Surrogate-model predictions

P63/mmc Re(0001) on F-43m ZnSe(100); ML-predicted r2SCAN+rVV10 (remark: this method failed a lab check: work of separation); work of separation per unit area 2 J m-2
CuAu₃(100) (Pm3̄m)/BaHBr(001) (P4/nmm) junction; ML-predicted r2SCAN+rVV10 (remark: this method failed a lab check: work of separation); work of separation per unit area 0.6 J m-2
R-3m B6P(10-11) on Pnma YAlO3(001); ML-predicted r2SCAN+rVV10; work of separation per unit area 2.4 J m-2
ZrTe(101̄1) (P6̄m2)/Ga(111) (Cmce) junction; ML-predicted r2SCAN+rVV10; work of separation per unit area 2 J m-2
YSi(001) (Cmcm)/ZnSe(110) (F4̄3m) junction; ML-predicted r2SCAN+rVV10 (remark: this method failed a lab check: work of separation); work of separation per unit area 1 J m-2
Ta-terminated TaN(0001) (tungsten carbide structure) covered by V(110); ML-predicted r2SCAN+rVV10 (remark: this method has passed no lab check, and failed one on pairs that react); interface separation energy 5.7 J m-2
Fm-3m NiSi2(111) on Fd-3m LuRh2(111); ML-predicted r2SCAN+rVV10; work of separation per unit area 4 J m-2
VB₂(101̄2) (P6/mmm)/KBiS₂(101̄4) (R3̄m) junction; ML-predicted r2SCAN+rVV10 (remark: this method failed a lab check: work of separation); work of separation per unit area 2.3 J m-2
TiB₂(0001) (P6/mmm)/Ti₆O(0001) (P3̄1c) junction; ML-predicted r2SCAN+rVV10; work of separation per unit area 8.9 J m-2
WC(101̄1) (P6̄m2)/ScRh₃(110) (Pm3̄m) junction; ML-predicted r2SCAN+rVV10; work of separation per unit area 5 J m-2
BaPd(010) (Cmcm)/BP(100) (F4̄3m) junction; ML-predicted r2SCAN+rVV10 (remark: this method failed a lab check: work of separation); work of separation per unit area 2.6 J m-2
AgCoO₂(0001) (P6₃/mmc)/GaF₃(0001) (R3̄c) junction; ML-predicted r2SCAN+rVV10; work of separation per unit area 1.4 J m-2